Machine-learning estimates, not calculations

surrogate r²SCAN+rVV10 run on cubic LiBr (110)/rhombohedral CdCl₂ (0001) junction finished: work of separation = 0.2 J m⁻²
surrogate r²SCAN+rVV10 run on Sb (0001) coating on HfN (001) (remark: this method has passed no lab check, and failed one on pairs that react) finished: work of separation = 1.2 J m⁻²
surrogate r²SCAN+rVV10 run on NaCl-type ThGe (100)/cubic CsPbF₃ (100) junction (remark: this method failed a lab check: work of separation) finished: work of separation = 1 J m⁻²
surrogate r²SCAN+rVV10 run on marcasite-type CuSe₂ (010)/tetragonal SnO₂ (110) junction (remark: this method failed a lab check: work of separation) finished: work of separation = 0.4 J m⁻²